Estimates, from a fitted model

For each compound: ML-estimated elastic constant C12 [gigapascals]; ML-estimated volume per atom [Å³]; ML-estimated modulus of elasticity [GPa]
NiH2, 104 5.85 158
Ni3.04Al0.8536In0.0264Ta0.08, 151 11.51 215
Ti0.98Nb0.02B1.97, 56 8.59 577
ZrIn3, 71 22.1 129
Co3F7, 80 11.71 90
Fe3Bi, 70 15.26 114
Ga0.97Si0.03AsO4, 22.1 13.57 58
Pt2Ce2O7, 139 12.73 186
dysprosium(III) selenide (No. 220), 44.3 24.4 88
AlCrCu2, 105 13.09 135
B3Mn2Mo, 142 9.12 394
Ca0.081Mg0.069Al1.9Fe2.925Si2.95Ge0.05O12, 111 9.59 235
Tm0.96Te0.85S0.15, 26.6 27.0 75
Mo3Sb6.45Te0.55, 74 22.2 154
Co0.21Ni0.79, 154 10.91 230
Sc2MnO4, 142 12.14 174
NiAl2S4 (No. 227), 54 17.73 93
CsCa0.99Tm0.01Cl3, 11.6 31.7 32.5
SiRh3, 193 13.26 255
Fe0.67Ni0.33 (No. 225), 111 12.15 142
Rb2TiBr6O18, 12.3 16.04 35.9
VGe, 62 14.52 226
zinc monoiodide (No. 216), 16.6 33.2 24.4
TbN2, 98 12.23 233
Fe2.78Ni1.22, 109 12.05 147
Be0.98Ba0.02O, 118 7.68 302
PbMg0.42Nb0.58O3, 80 13.14 145
Tb2GdBr9, 13.9 31.6 26.7
Mo0.8B0.2Si2, 104 13.15 376
Ni0.96Mn0.04O2H2 (No. 164), 64 7.79 93
vanadium digermanide (No. 180), 51 14.87 255
BaNa2Sb4O8, 27.7 17.85 42.5